{"compound": "YAu on Ge(001)", "method": "ML-r2SCAN with HSE06 band edges", "remark": "this method failed a lab check", "n-type barrier height [eV]": 0.2}
{"compound": "Os2TaGa intermetallic", "space_group": "Fm-3m, cubic", "system": "(100) facet", "method": "ML-DFT-r2SCAN", "surface energy per unit area [J/m2]": 3.3}
{"compound": "calcium nickel phosphide (CaNi3P2)", "space_group": "C2/m, monoclinic", "system": "neutral Ni vacancy defect (Vac_Ni), Ni-rich", "method": "ML-DFT-r2SCAN", "defect formation enthalpy ΔHf [eV]": 0.9}
{"compound": "hafnium niobium selenide (HfNbSe4)", "space_group": "C2/m, monoclinic", "method": "ML-r2SCAN+rVV10", "bare plasma frequency ωpl [eV]": 3.3}
{"compound": "amorphous magnesium tellurium oxide (Te/(Mg+Te) = 0.07)", "method": "ML-r2SCAN+rVV10", "remark": "a learned potential made the glass", "Young's modulus E [GPa]": 119}
{"compound": "amorphous lanthanum aluminum oxide (La0.67Al0.33O1.5)", "method": "ML-r2SCAN with HSE06's shift", "remark": "a learned potential made the glass; this method failed a lab check", "estimated optical gap E_opt from Tauc extrapolation [eV]": 5.3}
{"compound": "amorphous AlBaBON (35.1 at.% Al, 10.1 at.% Ba, 2.9 at.% B, 21.3 at.% O and 30.6 at.% N)", "method": "ML-r2SCAN with HSE06's shift", "remark": "a learned potential made the glass; this method failed a lab check", "estimated optical gap E_opt from Tauc extrapolation [eV]": 3.6}
{"compound": "bilayer V2AsSe2", "method": "ML-r2SCAN+rVV10", "remark": "this method failed a lab check", "work of adhesion (Wad) [J/m2]": 0.38}
{"compound": "Th2Mn3Co intermetallic", "space_group": "R-3m, rhombohedral", "system": "(10-11) facet", "method": "ML-DFT-r2SCAN", "work function φ [eV]": 2.9}
{"compound": "amorphous Sb–Te–S (38 at.% Sb, 37 at.% Te and 25 at.% S)", "method": "ML-r2SCAN+rVV10", "remark": "a learned potential made the glass", "Young's modulus E [GPa]": 21}
{"compound": "potassium manganese carbide (KMn3C9)", "space_group": "Cmmm, orthorhombic", "method": "ML-DFT-r2SCAN", "heat of formation [eV atom⁻¹]": 0.2}
{"compound": "Al0.0625Ga0.9375Sb/AlAs0.6875Sb0.3125 on GaSb(110)", "method": "ML-HSE06 + SOC", "remark": "this method failed a lab check", "conduction band lineup (AlAs0.6875Sb0.3125 measured from Al0.0625Ga0.9375Sb) [eV]": 0.0}
{"compound": "Fm-3m Co2MnSn (100) on a R-3m NiCl2 (0001) substrate", "method": "ML-r2SCAN+rVV10 with HSE06 band edges", "remark": "this method failed a lab check", "n-type barrier height [eV]": 1.1}
{"compound": "cesium iron selenide (CsFeSe2)", "space_group": "R32, rhombohedral", "method": "ML-GW (G0W0 from r2SCAN)", "estimated E_gap [eV]": 2.2}
{"compound": "amorphous Nb–Zr–Hf–P (44 at.% Nb, 32 at.% Zr, 9 at.% Hf and 15 at.% P)", "method": "ML-DFT-r2SCAN", "remark": "a learned potential made the glass", "formation energy [eV atom⁻¹]": -0.3}
{"compound": "CaEuAl intermetallic", "space_group": "P213, cubic", "system": "neutral Eu vacancy defect (Vac_Eu), Eu-rich", "method": "ML-DFT-r2SCAN", "defect formation enthalpy ΔHf [eV]": 1.7}
{"compound": "MgS2O5", "space_group": "Pbcn", "system": "at 300 K", "method": "ML-DFT-r2SCAN", "phonon thermal conductivity of the isotopically pure crystal [W/(m K)]": 3}
{"compound": "amorphous Mg–Ga–As (31 at.% Mg, 8 at.% Ga and 61 at.% As)", "method": "ML-r2SCAN+rVV10", "remark": "a learned potential made the glass", "formation energy [eV atom⁻¹]": -0.4}
{"compound": "NaMgZnBeScSe5", "space_group": "Pm, monoclinic", "method": "ML-DFT-r2SCAN", "heat of formation [eV atom⁻¹]": -1.3}
{"compound": "calcium lanthanum zirconium oxide (Ca3La2Zr3O12)", "space_group": "Cm, monoclinic", "method": "ML-r2SCAN0", "high-frequency relative permittivity": 3.7}
{"compound": "SiNi3BS4", "space_group": "I4mm, tetragonal", "system": "(301) facet", "method": "ML-r2SCAN+rVV10", "work function φ [eV]": 5.2}
{"compound": "Ca2YMn3O8", "space_group": "P4/mmm", "method": "ML-r2SCAN+U", "modulus of elasticity in shear [GPa]": 76}
{"compound": "bismuth copper oxide (BiCuO3)", "space_group": "Pnma, orthorhombic", "method": "ML-PBE0", "high-frequency relative permittivity": 6.6}
{"compound": "Y2CoSiSn", "space_group": "P4/mmm", "method": "ML-DFT-r2SCAN", "incompressibility [GPa]": 84}
{"compound": "barium lanthanum manganese selenide (BaLaMnSe4)", "space_group": "P-1, triclinic", "method": "ML-DFT-r2SCAN", "bare plasma frequency ωpl [eV]": 1.0}
{"compound": "amorphous Si0.7Nd0.3O1.85/GaSb", "method": "ML-r2SCAN with hybrid band edges", "remark": "a learned potential made the glass; this method failed a lab check; 4f levels left out", "conduction band lineup (Si0.7Nd0.3O1.85 measured from GaSb) [eV]": 3.2}
{"compound": "junction between KNb0.75Ta0.25O3 and Ag0.5K0.5NbO3, (001) orientation, at the in-plane lattice constant of Ba0.5Sr0.5Sn0.25Ge0.75O3", "method": "an ML model of a dielectric-dependent hybrid + SOC", "remark": "this method failed a lab check", "conduction band lineup (K0.5Ag0.5NbO3 measured from KTa0.25Nb0.75O3) [eV]": 0.0}
{"compound": "Zn(0001) on SnO(001) (litharge structure)", "method": "ML-r2SCAN+rVV10 with HSE06 band edges", "n-type barrier height [eV]": -0.3}
{"compound": "Cr12Co14O47", "space_group": "Pbam", "method": "ML-r2SCAN+U", "effective mass of a hole (m*h) [mₑ]": 8}
{"compound": "SrSeO4", "space_group": "I41/amd, tetragonal", "method": "ML-DFT-HSE06", "heat of formation [eV atom⁻¹]": -1.7}
{"compound": "Os in Mo at 600 K", "method": "ML-DFT-r2SCAN", "grain boundary segregation free energy [eV]": -0.9}
{"compound": "lanthanum yttrium nitride (LaY3N4)", "space_group": "Pmn21, orthorhombic", "system": "neutral La vacancy defect (Vac_La), La-rich", "method": "ML-DFT-r2SCAN", "defect formation enthalpy ΔHf [eV]": 7.7}